Predictions of a model fitted to DFT for known or invented materials

Crystal	Method	Remark	Work of separation [J/m²]
tetragonal MnIr(101)/cubic MgO(100) stack	ML-r2SCAN+rVV10	this method failed a lab check	1.0
cubic HfMo2(100)/tetragonal Zr2Ni(110) stack	ML-r2SCAN+rVV10	this method failed a lab check	4.8
orthorhombic CuSe2(010)/cubic Cu(100) stack, lattice match 4	ML-r2SCAN+rVV10	this method failed a lab check	1.8
P63/mmc Hf(0001) on P4/nmm Ba2OTe(001)	ML-r2SCAN+rVV10	this method failed a lab check	0.9
Cmcm ZrGe2(001) on Fm-3m NaI(100)	ML-r2SCAN+rVV10	this method failed a lab check	0.4
tetragonal Zn3P2(001)/orthorhombic CaSO4(010) stack	ML-r2SCAN+rVV10	this method failed a lab check	0.4
I-42d CuInS2(101) on C2/m Zn2V2O7(110)	ML-r2SCAN+rVV10	this method failed a lab check	0.6
cubic AlP(100)/cubic BN(110) stack	ML-r2SCAN+rVV10	this method failed a lab check	0.9
tetragonal Mo2B(001)/cubic RbCl(100) stack	ML-r2SCAN+rVV10	this method failed a lab check	0.5
tetragonal Sn(110)/tetragonal SnO2(110) stack	ML-r2SCAN+rVV10	this method failed a lab check	1.3
P-62m Yb3Si5(10-10) on Fm-3m NaCl(100)	ML-r2SCAN+rVV10	this method failed a lab check	0.5
orthorhombic DyCl3(001)/cubic ScSe(100) stack	ML-r2SCAN+rVV10	this method failed a lab check	0.5